Output of a DFT surrogate for possibly hypothetical materials (not calculations):

Calculations on monolayer MoTe2 on Ta2Se with ML-r2SCAN+rVV10 with HSE06 band edges (remark: this method failed a lab check) yield an n-type Schottky barrier of 0.30 eV.
With an ML model of a learned potential, we obtain for amorphous Si56Sc23Y21 oxide a specific mass of 3.22 g/cm³.